{"formula": "amorphous Si93Ta5Ti2 oxynitride with 6% N", "xc": "an ML model of a learned potential", "ρ_mass [g/cm³]": 2.52}
{"formula": "Y2SiO5", "sg": "C2/c", "case": "interstitial Cl", "xc": "an ML model of the study of a defect (r²SCAN, against HSE06's band edges)", "remark": "further charges may be stable", "defect formation energy at mid-gap under the most favorable growth conditions [eV]": 2.07}
{"formula": "InAg2BiSe2S2", "sg": "P-1, triclinic", "xc": "ML-r²SCAN+rVV10", "mean linear CTE at room temperature [10⁻⁶/K]": 13.2}
{"formula": "trigonal La2O3(0001) contacted by orthorhombic TiSi(001)", "xc": "ML-r²SCAN+rVV10 with HSE06 band edges", "remark": "this method failed a lab check", "Ec − EF at the interface [eV]": 1.63}
{"formula": "PaAg3", "sg": "Pm-3m", "xc": "ML-r²SCAN+rVV10", "incompressibility [GPa]": 110}
{"formula": "luzonite-type In0.25Ga0.75As", "case": "substitutional Co impurity at the Ga site (CoGa)", "xc": "an ML model of the study of a defect (r²SCAN, against HSE06's band edges)", "remark": "further charges may be stable", "defect formation energy at mid-gap under the most favorable growth conditions [eV]": 0.95}
{"formula": "MgTi2O4", "sg": "I-42d, tetragonal", "xc": "ML-r²SCAN+U", "incompressibility [GPa]": 165}
{"formula": "Ni2HgS3", "sg": "Cmc21", "xc": "ML-r²SCAN", "average electron effective mass [m0]": 1.16}
{"formula": "glassy Ge29Si10As12Te49", "xc": "an ML model of a learned potential", "ρ_mass [g/cm³]": 4.98}
{"formula": "Co4InS8", "sg": "F-43m, cubic", "xc": "ML-r²SCAN", "enthalpy of formation [eV per atom]": -0.48}
{"formula": "LaCuZnSi2", "sg": "I-4m2", "xc": "ML-r²SCAN", "enthalpy of formation [eV per atom]": -0.55}
{"formula": "cubic LaP(100) contacted by hexagonal Cr2AlC(0001)", "xc": "ML-r²SCAN+rVV10 with HSE06 band edges", "remark": "this method failed a lab check", "Ec − EF at the interface [eV]": -0.45}